Estimated by a model fitted to DFT

With surrogate r2SCAN+rVV10, we obtain for LaNi$_{2}$(100) with a Fe$_{3}$O$_{4}$(100) overlayer a W$_{sep}$ of 2.4 J m⁻².
With surrogate r2SCAN+rVV10, we obtain for RbTmO$_{2}$(0001) with a RbBr(100) overlayer a W$_{sep}$ of 0.2 J m⁻².
With surrogate r2SCAN+rVV10, we obtain for SnS(100) with a BaAl$_{2}$O$_{4}$(0001) overlayer a W$_{sep}$ of 0.6 J m⁻².
Calculations on Ge$_{2}$Sb$_{2}$Te$_{5}$(0001) with a NbGa$_{3}$(001) overlayer with surrogate r2SCAN+rVV10 (remark: this method failed a lab check: work of separation) yield a W$_{sep}$ of 1 J m⁻².
Calculations on Ti$_{2}$Se(010) with a PtGe$_{2}$(010) overlayer with surrogate r2SCAN+rVV10 yield a W$_{sep}$ of 2.3 J m⁻².
With surrogate r2SCAN+rVV10, we obtain for Ta$_{6}$S(10$\bar{1}$) with a Pd(111) overlayer a W$_{sep}$ of 4.5 J m⁻².
With surrogate r2SCAN+rVV10, we obtain for TbTe(100) with a Ti$_{3}$SiC$_{2}$(0001) overlayer a W$_{sep}$ of 2.3 J m⁻².
With surrogate r2SCAN+rVV10, we obtain for Fm-3m Ag(100) on Pm-3m BaNbO3(110) a W$_{sep}$ of 1 J m⁻².
With surrogate r2SCAN+rVV10, we obtain for RbF(100) with a Mo(100) overlayer (remark: this method failed a lab check: work of separation) a W$_{sep}$ of 0.5 J m⁻².
With surrogate r2SCAN+rVV10, we obtain for ScB$_{2}$(11$\bar{2}$0) with a Nb$_{3}$Si(100) overlayer a W$_{sep}$ of 4.5 J m⁻².
Calculations on R-3m Tl2O(0001) on P42/nmc HfO2(001) with surrogate r2SCAN+rVV10 yield a W$_{sep}$ of 0.4 J m⁻².
Calculations on OsP$_{2}$(101) with an Y$_{2}$BiO$_{2}$(001) overlayer with surrogate r2SCAN+rVV10 (remark: this method failed a lab check: work of separation) yield a W$_{sep}$ of 3.3 J m⁻².
With surrogate r2SCAN+rVV10, we obtain for In(001) with a CuAu(101) overlayer a W$_{sep}$ of 1.8 J m⁻².
With surrogate r2SCAN+rVV10, we obtain for Pd(111) with a Sn(100) overlayer a W$_{sep}$ of 3.2 J m⁻².
With surrogate r2SCAN+rVV10, we obtain for W$_{2}$B(001) with a TiSb$_{2}$(101) overlayer a W$_{sep}$ of 3.7 J m⁻².
With surrogate r2SCAN+rVV10, we obtain for C2/c Ta6S(10-1) on I4/mmm TiGa3(112) a W$_{sep}$ of 3.2 J m⁻².
With surrogate r2SCAN+rVV10, we obtain for MnTiO$_{3}$(10$\bar{1}$4) with a Co$_{2}$Si(101) overlayer (remark: this method failed a lab check: work of separation) a W$_{sep}$ of 1.7 J m⁻².
With surrogate r2SCAN+rVV10, we obtain for NbAs(001) with a Ti$_{5}$Si$_{4}$(101) overlayer a W$_{sep}$ of 4 J m⁻².
With surrogate r2SCAN+rVV10, we obtain for CdSiAs$_{2}$(110) with a Ta(110) overlayer (remark: this method failed a lab check: work of separation) a W$_{sep}$ of 2.9 J m⁻².
Calculations on BaCu$_{2}$S$_{2}$(100) with a Cu$_{3}$Al(021) overlayer with surrogate r2SCAN+rVV10 (remark: this method failed a lab check: work of separation) yield a W$_{sep}$ of 2.1 J m⁻².
With surrogate r2SCAN+rVV10, we obtain for YbIn(111) with an Ir(100) overlayer a W$_{sep}$ of 3.8 J m⁻².
Calculations on R-3m Sr2NBr(10-11) on P-3m1 Ho2O2Se(01-11) with surrogate r2SCAN+rVV10 yield a W$_{sep}$ of 0.8 J m⁻².
With surrogate r2SCAN+rVV10, we obtain for a Mo3Ga (111)/Rb2PtCl6 (111) stack (remark: this method failed a lab check: work of separation) a W$_{sep}$ of 1.7 J m⁻².
With surrogate r2SCAN+rVV10, we obtain for LaNi$_{2}$(111) with a TbHg(110) overlayer a W$_{sep}$ of 2.3 J m⁻².
Calculations on YB$_{2}$(10$\bar{1}$1) with a CuAu$_{3}$(111) overlayer with surrogate r2SCAN+rVV10 yield a W$_{sep}$ of 2.5 J m⁻².
With surrogate r2SCAN+rVV10, we obtain for ZrW$_{2}$(111) with a Pd$_{3}$Te$_{2}$(010) overlayer a W$_{sep}$ of 3.7 J m⁻².
Calculations on Ni$_{3}$N(0001) with a TaNi$_{2}$(001) overlayer with surrogate r2SCAN+rVV10 yield a W$_{sep}$ of 4.6 J m⁻².
Calculations on Cu$_{3}$NbSe$_{4}$(100) with a β-W(100) overlayer with surrogate r2SCAN+rVV10 (remark: this method failed a lab check: work of separation) yield a W$_{sep}$ of 2.3 J m⁻².
Calculations on a Cd(0001)/V-terminated V$_{2}$AlC(0001) stack with surrogate r2SCAN+rVV10 (remark: this method has passed no lab check, and failed one on pairs that react) yield a W$_{sep}$ of 2.6 J m⁻².
With surrogate r2SCAN+rVV10, we obtain for SrP(10$\bar{1}$0) with a CoSn$_{2}$(101) overlayer (remark: this method failed a lab check: work of separation) a W$_{sep}$ of 1.3 J m⁻².
With surrogate r2SCAN+rVV10, we obtain for PbSe(111) with a Cs$_{2}$SnCl$_{6}$(111) overlayer a W$_{sep}$ of 0.2 J m⁻².
With surrogate r2SCAN+rVV10, we obtain for Nb$_{5}$Si$_{3}$(100) with a Nb$_{3}$Ge(100) overlayer a W$_{sep}$ of 4.6 J m⁻².